Surrogate-model predictions

We ran surrogate r2SCAN+rVV10 on the C(110) (diamond structure)/Ta(110) interface (remark: this method failed its lab check) and found that its work of interfacial separation per unit area is 6.03 J/m^2.

We ran surrogate r2SCAN+rVV10 on a Cu3Ge(100) (Pmmn)/ZrRu(111) (Pm-3m) junction and found that its interface separation energy is 3.66 J/m^2.

When P63/mmc Zr(0001) on I-42d ZnGeAs2(100) is calculated with surrogate r2SCAN+rVV10 (remark: this method failed a lab check: work of separation), the interface separation energy is 2.92 J/m^2.

We ran surrogate r2SCAN+rVV10 on a HfB2(0001) (P6/mmm)/CuAlS2(101) (I-42d) junction (remark: this method failed a lab check: work of separation) and found that its interface separation energy is 2.68 J/m^2.